The numbers that follow are not calculations or measurements: all are machine-learned estimates of what the specified method would give. Some random noise has been added.

As for vanadium at a site normally held by Sr adjacent to one Nb atom in an interstitial position in SrTiO3 (I4/mcm), the pairing energy (isolated neutral defects minus neutral pair, positive if bound) with ML-predicted HSE06 comes out at 4.32 eV.
Based on ML-predicted HSE06, the pair binding energy for Cl occupying one O site with an extra Mo atom between lattice sites as its nearest neighbour in Al2O3 (R-3c) (remark: all defects neutral) is estimated at -0.71 eV.
Here the neutral-pair binding energy for the Fe interstitial directly beside interstitial Cr in GeO2 (P42/mnm) is given by ML-predicted HSE06 as about 0.48 eV.
The pairwise binding energy that ML-predicted HSE06 assigns to Bi at a site normally held by O paired with the O monovacancy at nearest-neighbour distance in La2O3 (P-3m1) (remark: all defects neutral) is 3.64 eV.
For the pair binding energy (neutral charge states, negative if unbound) for InGaZnO4 (P2/m) containing one Co atom in place of a host Ga atom and S at a site normally held by O as nearest neighbours, the ML-predicted HSE06 value is 0.81 eV.
For the first-neighbour pair formed by one Sb atom in place of a host O atom and Sr occupying one Zn site in InGaZnO4, the ML-predicted HSE06 association energy (energy released on pairing, with all species neutral) is -0.5 eV.
The short answer is that the ML-predicted HSE06 pairing energy (isolated neutral defects minus neutral pair, positive if bound) for interstitial Cl and B occupying one Zn site in adjacent positions in the ZnS (F-43m) lattice is about 3.5 eV.
With exchange and correlation described by ML-predicted HSE06, the defect-pair binding energy for an extra W atom on the monolayer in the first coordination shell of the W vacancy in monolayer WS2 (remark: all defects neutral) is 7.1 eV.
ML-predicted HSE06 predicts the binding energy (neutral pair relative to its separate neutral parts, positive if bound) for interstitial S immediately neighbouring an extra Mn atom between lattice sites in HfSiO4 (I41/amd) to be about 3.9 eV.
For one B atom in place of a host Al atom and the Sn_Al substitutional defect on neighbouring sites in wurtzite AlN (remark: all defects neutral), the ML-predicted HSE06 pairwise binding energy is 1.3 eV.
The entry for a pair of adjacent defects in SnO2 (P42/mnm) comprising a single Li interstitial and Zn at a site normally held by Sn records the ML-predicted HSE06 pair binding energy (energy of the isolated neutral defects minus that of the neutral pair) as 3.7 eV.
The ML-predicted HSE06 data give the neutral binding energy (referenced to the two isolated neutral defects, positive if pairing is favoured) for a complex of a single Y atom replacing B and one F atom in an interstitial position at nearest-neighbour separation in BN (P63/mmc) as 1.9 eV.
Evaluating the binding energy (drop in energy from two distant neutral defects to one neutral pair) for interstitial Al immediately neighbouring substitutional H on the Se site in WSe2 (P63/mmc) with ML-predicted HSE06 gives about 2.1 eV.
Q: What is the ML-predicted HSE06 pair dissociation energy (energy needed to split the neutral pair into isolated neutral defects) for Sr on the Si sublattice directly beside substitutional B on the Si site in SiC (F-43m)? A: 0.82 eV.
Based on ML-predicted HSE06, the defect-pair binding energy for Sc on the Hf sublattice next to a single Ta interstitial in polar orthorhombic HfO2 (remark: all defects neutral) is estimated at 5.6 eV.
